Estimated by a model fitted to DFT

- baddeleyite-type hafnium oxide, Be$_{\mathrm{Hf}}$-Ta$_{\mathrm{Hf}}$ pair: ML-predicted HSE06 pairing energy for Fermi level in the middle of the gap (positive means attraction) 0.74 eV
- Si$_3$N$_4$ (silicon nitride) (P6$_3$/m, #176), Ti hopping between interstitial positions, β-phase, net charge +4: estimated r²SCAN migration barrier 0.58 eV
- HfSiO$_4$ (hafnium silicate) (I4$_1$/amd, #141), C$_{\mathrm{Hf}}$-In$_{\mathrm{Si}}$ pair: ML-predicted HSE06 pairing energy for Fermi level at the valence band maximum (positive means attraction) 1.26 eV
- HfZrO$_4$ (HZO) (Pc, #7), Al$_{\mathrm{Hf}}$-Fe$_{\mathrm{Hf}}$ pair, ordered alloy: ML-estimated HSE06 pairing energy for Al$_{\mathrm{Hf}}$ (q = -1) + Fe$_{\mathrm{Hf}}$ (q = -1) ⇌ (Al$_{\mathrm{Hf}}$–Fe$_{\mathrm{Hf}}$) (q = -2) (positive means attraction) 0.01 eV
- SiC (silicon carbide) (F$\bar{4}$3m, #216), Sc hopping between interstitial positions, 3C, triply positive: estimated r²SCAN migration barrier 2.85 eV
- Ge (germanium), C hopping between interstitial positions, doubly positive: ML-estimated r²SCAN migration barrier 0.7 eV
- wurtzite GaN (P63mc), Be on Ga's site next to La on Ga's site: ML-HSE06 pairing energy for Fermi level at the conduction band minimum (positive means attraction) 0.36 eV
- Si2N2O (Cmc21), P on Si's site next to Ta on Si's site: ML-HSE06 pairing energy for P$_{\mathrm{Si}}$ (q = +1) + Ta$_{\mathrm{Si}}$ (q = +1) ⇌ (P$_{\mathrm{Si}}$–Ta$_{\mathrm{Si}}$) (q = +2) (positive means attraction) -0.38 eV
- wurtzite AlN (P63mc), Zn on Al's site next to interstitial N: surrogate HSE06 (remark: shallow levels aren't counted) ε(-1/-2) − E$_v$ 3.51 eV
- MgO (magnesium oxide), complex formed by a Ti dopant on a Mg site and vanadium in an interstitial position: ML-predicted HSE06 (remark: shallow levels aren't counted) ε(+5/+4) − E$_v$ 1.53 eV
- zinc-blende GaAs (F-43m), Ga on As's site next to interstitial F: ML-estimated HSE06 pairing energy for Fermi level at the valence band maximum (positive means attraction) 0.84 eV
- β-gallium oxide, Si$_{\mathrm{Ga}}$-N$_{\mathrm{i}}$ pair: ML-predicted HSE06 (remark: shallow levels aren't counted) ε(+3/+2) − E$_v$ 0.94 eV
- 2H-tungsten diselenide, N$_{\mathrm{Se}}$-Mn$_{\mathrm{i}}$ pair: surrogate HSE06 pairing energy for N$_{\mathrm{Se}}$ (q = -1) + Mn$_{\mathrm{i}}$ (q = +1) ⇌ (N$_{\mathrm{Se}}$–Mn$_{\mathrm{i}}$) (q = 0) (positive means attraction) 0.97 eV
- ZrO$_2$ (zirconia) (P2$_1$/c, #14), Ru hopping between interstitial positions, monoclinic, doubly positive: ML-estimated r²SCAN migration barrier 3.32 eV
- rutile TiO2 (P42/mnm), Zn on Ti's site next to a vacancy of Ti: estimated HSE06 (remark: shallow levels aren't counted) ε(-2/-6) − E$_v$ 1.24 eV
- GaSb (F-43m), Be migration by the interstitial mechanism, zinc-blende, charge 0: ML-r²SCAN migration barrier 0.68 eV
- Al (aluminum), vacancy-assisted diffusion of substitutional Cu on Al sites: estimated r²SCAN migration barrier 0.8 eV
- hexagonal lanthanum oxide, Ag$_{\mathrm{La}}$-C$_{\mathrm{La}}$ pair: surrogate HSE06 (remark: shallow levels aren't counted) ε(0/-1) − E$_v$ 1.34 eV
- Si (silicon), Cu$_{\mathrm{i}}$-Fe$_{\mathrm{i}}$ pair: ML-HSE06 pairing energy for Cu$_{\mathrm{i}}$ (q = 0) + Fe$_{\mathrm{i}}$ (q = 0) ⇌ (Cu$_{\mathrm{i}}$–Fe$_{\mathrm{i}}$) (q = 0) (positive means attraction) 0.42 eV
- α-alumina (R$\bar{3}$c, #167), Te$_{\mathrm{O}}$-Na$_{\mathrm{i}}$ pair: ML-HSE06 (remark: shallow levels aren't counted) ε(+2/+1) − E$_v$ 1.74 eV
- ZnO (zinc oxide), Na$_{\mathrm{Zn}}$-C$_{\mathrm{i}}$ pair: ML-predicted HSE06 pairing energy for Fermi level at the valence band maximum (positive means attraction) 1.5 eV
- InP (indium phosphide), As$_{\mathrm{In}}$-P$_{\mathrm{In}}$ pair: estimated HSE06 (remark: shallow levels aren't counted) ε(+2/+1) − E$_v$ 0.94 eV
- Sc$_2$O$_3$ (scandium oxide) (Ia$\bar{3}$, #206), vacancy-assisted diffusion of substitutional Y on Sc sites, bixbyite, triply negative: ML-r²SCAN migration barrier 2.82 eV
- AlAs (F-43m), P migration by the vacancy mechanism, zinc-blende, on As's site, paired with a vacancy of As, charge -1: ML-estimated r²SCAN migration barrier 2.59 eV
- zincblende zinc sulfide, Vac$_{\mathrm{S}}$-F$_{\mathrm{i}}$ pair: ML-HSE06 pairing energy for Vac$_{\mathrm{S}}$ (q = +2) + F$_{\mathrm{i}}$ (q = -1) ⇌ (Vac$_{\mathrm{S}}$–F$_{\mathrm{i}}$) (q = +1) (positive means attraction) 1.9 eV
- tetragonal tin monoxide, C$_{\mathrm{O}}$-Sc$_{\mathrm{Sn}}$ pair: surrogate HSE06 (remark: shallow levels aren't counted) E$_c$ − ε(+3/-1) 0.05 eV
- rhombohedral lanthanum aluminate, Ge$_{\mathrm{La}}$-Sr$_{\mathrm{La}}$ pair: surrogate HSE06 pairing energy for Ge$_{\mathrm{La}}$ (q = -1) + Sr$_{\mathrm{La}}$ (q = -1) ⇌ (Ge$_{\mathrm{La}}$–Sr$_{\mathrm{La}}$) (q = -2) (positive means attraction) -0.04 eV
- h-boron nitride (P6$_3$/mmc, #194), As$_{\mathrm{B}}$-La$_{\mathrm{B}}$ pair: ML-HSE06 pairing energy for As$_{\mathrm{B}}$ (q = -2) + La$_{\mathrm{B}}$ (q = 0) ⇌ (As$_{\mathrm{B}}$–La$_{\mathrm{B}}$) (q = -2) (positive means attraction) 1.14 eV
- bixbyite yttrium oxide, Cl$_{\mathrm{O}}$-Zn$_{\mathrm{Y}}$ pair: surrogate HSE06 pairing energy for Cl$_{\mathrm{O}}$ (q = -1) + Zn$_{\mathrm{Y}}$ (q = -1) ⇌ (Cl$_{\mathrm{O}}$–Zn$_{\mathrm{Y}}$) (q = -2) (positive means attraction) 1.95 eV
- zincblende SiGe (F$\bar{4}$3m, #216), Au$_{\mathrm{Si}}$-Nb$_{\mathrm{Si}}$ pair, ordered alloy: surrogate HSE06 (remark: shallow levels aren't counted) ε(0/-1) − E$_v$ 0.48 eV
- TiC (titanium carbide) (Fm$\bar{3}$m, #225), vacancy-assisted diffusion of substitutional Sn on Ti sites, rock-salt: ML-r²SCAN migration barrier 4.81 eV
- MoS$_2$ (molybdenum disulfide) (P6$_3$/mmc, #194), Bi hopping between interstitial positions, bulk 2H, singly negative: ML-r²SCAN migration barrier 1.24 eV